Rough figures, taken from calculations and perturbed at random.

Approximate r2SCAN+rVV10 with HSE06 band edges predicts the VBO (WS2 − Mo0.25W0.75Se2) for 1L-Mo0.25W0.75Se2/1L-WS2 (remark: this method failed a lab check: barrier for holes) to be -0.73 eV.
Estimated metastable trap depth E_c − E_t (3+/2+) for a complex of antisite silicon on the carbon sublattice and a scandium-on-silicon substitution (SiC–ScSi) in 4H-silicon carbide (P6_3mc) (approximate DFT-HSE06): about 2.3 eV.
The short answer is that the approximate r2SCAN (VASP, on a learned potential's structure, coarse mesh) segregation energy per defect for a Σ17(530) grain boundary in W with F at interstitial site 1, S at interstitial site 3 and a vacancy at the tight site is about -2.7 eV.
[approximate r2SCAN+rVV10 with HSE06 band edges] The CBO (Mo0.5W0.5Te2 − MoSe2) for 1L-Mo0.5W0.5Te2/1L-MoSe2 is 0.0 eV.
What does approximate DFT-r2SCAN give for the dopant energy at the interface relative to that in bulk Si0.75Ge0.25 of Mg in place of Ge or Si at the interface of Si0.75Ge0.25 on Si(110) (1.19×10¹⁴ per cm²) (remark: another sort of site lies lower; the alloy is an ordered stand-in)? about 0.05 eV.
If you need the segregation energy per defect for a (11-24) grain boundary in ruthenium doped substitutionally with carbon at the site of small local atomic volume, approximate DFT-r2SCAN gives about -0.5 eV.
The binding energy of the complex (Fermi energy at the conduction band edge, positive = bound) obtained with approximate DFT-HSE06 for a complex of a chlorine-on-tellurium substitution and an aluminum-on-zinc substitution (ClTe–AlZn) in cubic zinc telluride (F-43m) (remark: Al_Zn–Cl_Te(-2) can rearrange into a lower defect; the host may rearrange around Al_Zn–Cl_Te(-2); Al_Zn–Cl_Te can rearrange into a lower defect; the host may rearrange around Cl_Te(-1)) is 1.35 eV.
[approximate DFT-HSE06] The binding energy of the complex (Fermi energy at the conduction band edge, positive = bound) for a complex of a scandium-on-hafnium substitution and a gallium-on-hafnium substitution (ScHf–GaHf) in monoclinic ordered Hf0.5Zr0.5O2 (Pc, compositionally ordered alloy) (remark: Ga_Hf–Sc_Hf(-4) can rearrange into a lower defect; some electrons of Ga_Hf–Sc_Hf(-4) may be the host's own; the host may rearrange around Ga_Hf–Sc_Hf(-4); some electrons of Ga_Hf(-3) may be the host's own; the host may rearrange around Ga_Hf(-3)) is about -0.4 eV.
The short answer is that the approximate DFT-HSE06 migration barrier for 3D diffusion for hydrogen interstitial migration in cubic boron arsenide (F-43m, zinc-blende, q=+1) is about 0.27 eV.
Approximate r2SCAN (VASP, relaxed, force limit: 0.01, spin orbit: False) predicts the change in electron Schottky barrier height for a-Ti0.50Si0.50/Si interface model 11 with In_Si in plane 4 (site 1, 4 Si in the first shell) to be about 0.4 eV.
Next is the K0.5Ag0.5SbO3/SrSn0.75Ge0.25O3 heterojunction, pseudomorphic on BaGeO3(001), where approximate dielectric-dependent hybrid + SOC puts the VBO (K0.5Ag0.5SbO3 − SrSn0.75Ge0.25O3) at about 0.86 eV.
If you need the highest transition-state energy among solute hops for diffusion of magnesium-site zinc via magnesium vacancies in cubic magnesium oxide (Fm-3m, rock-salt, q=-2) (remark: 1 of the search's elastic bands or relaxations gave no result, which could hide a lower path), approximate DFT-r2SCAN gives 0.86 eV.
